Estimates from a network trained on simulations for materials that may not exist (not simulated directly)

Task: estimate the ML-r2SCAN+D3 result for amorphous As22Ge6Te59Se13 (remark: a learned potential made the glass).
Answer: E_form 0.1 eV per atom

Task: estimate the ML-r2SCAN+D3 result for amorphous As20S21Se30Te29 (remark: a learned potential made the glass).
Answer: E_form 0.0 eV per atom

Task: estimate the ML-r2SCAN+D3 result for As0.33S0.67 glass (remark: a learned potential made the glass).
Answer: E_form 0.0 eV per atom

Task: estimate the ML-r2SCAN result for amorphous Si65Sc31Ta4 oxynitride with 27% N (remark: a learned potential made the glass).
Answer: E_form -2.6 eV per atom

Task: estimate the ML-r2SCAN result for Si0.74Ti0.17Sr0.09O1.91 glass (remark: a learned potential made the glass).
Answer: E_form -3.0 eV per atom

Task: estimate the ML-r2SCAN result for Mg0.6Si0.34Al0.06O1.37 glass (remark: a learned potential made the glass).
Answer: E_form -2.9 eV per atom

Task: estimate the ML-r2SCAN result for amorphous Sr65Si35 oxide (remark: a learned potential made the glass).
Answer: E_form -3.2 eV per atom

Q: What does ML-r2SCAN give for amorphous Si47La32Al12Ta9 oxide (remark: a learned potential made the glass)?
A: The E_form is -3.2 eV per atom.